Surrogate-model predictions

Q: What does ML-r2SCAN+rVV10 give for Pm-3m TbHg(111) on Cmcm HfSi2(001)?
A: The separation work is 2.5 J m-2.

Q: What does ML-r2SCAN+rVV10 give for Ru(10-10) (P63/mmc) grown on ScRh3(110) (Pm-3m)?
A: The separation work is 4.6 J m-2.

Q: What does ML-r2SCAN+rVV10 give for Ta3N5(001) (Cmcm) grown on SrSb2O6(10-11) (P-31m)?
A: The separation work is 2.23 J m-2.

Q: What does ML-r2SCAN+rVV10 give for In(101) on B-ended ScB2(0001) (aluminium diboride structure) (remark: this method has passed no lab check, and failed one on pairs that react)?
A: The ideal work of separation (W_sep) is 2.41 J m-2.